formula  symmetry  system  functional  remark  result
Na0.5Ag0.5TaO3/NaSbO3 on CaZr0.75Ti0.25O3(001)  -  -  an ML model of a dielectric-dependent hybrid + spin-orbit coupling  this method failed a lab check  conduction band offset of the second layer with respect to the first layer -1.42 eV
Al2VO4(OH)3  C2/m, no. 12  -  ML-r2SCAN  -  average LTC at room temperature excluding isotope scattering, from r2SCAN Boltzmann transport calculations 9.8 W m⁻¹ K⁻¹
KAlZnS3  Pbcn, no. 60  -  ML-r2SCAN+rVV10  -  CBM effective mass 0.36 m0
In0.1875Al0.6875Ga0.125N/In0.1875Al0.8125N on GaN(10−10)  -  -  ML-HSE06 + spin-orbit coupling  this method failed a lab check  valence band offset of the first layer with respect to the second layer 0.00 eV
SnGe2Si5  R-3m, no. 166  (01-15) face, from the bulk band edges  ML-HSE06  -  ionisation energy 4.86 eV
amorphous La35Ta33As32 oxide  -  -  ML-HSE06  a learned potential made the glass  estimated gap with tail states 4.97 eV
amorphous Hf0.7Zn0.3O1.7 deposited on Si  -  -  ML-r2SCAN with hybrid band edges  a learned potential made the glass; this method failed a lab check  conduction-band offset ΔE_c (barrier for electrons) 1.20 eV
Li2In9Si2As4P3  F-43m, no. 216  -  ML-r2SCAN and r2SCAN+rVV10  -  low-frequency dielectric constant 16.6
Ca6Zn18Ni3Pt  Immm, no. 71  -  ML-r2SCAN  -  shear modulus μ 26.6 GPa
Y3Zn2Sb3O14  R-3m, no. 166  -  ML-r2SCAN  -  bulk modulus K 182 GPa
KZn4AsO7  P63mc  -  ML-r2SCAN  without LO-TO splitting  ω_max(Γ) 752 cm⁻¹
AgAlGeSe4  I-4, no. 82  for T = 300 K  ML-r2SCAN+rVV10  -  isotopically pure lattice thermal conductivity 2.11 W m⁻¹ K⁻¹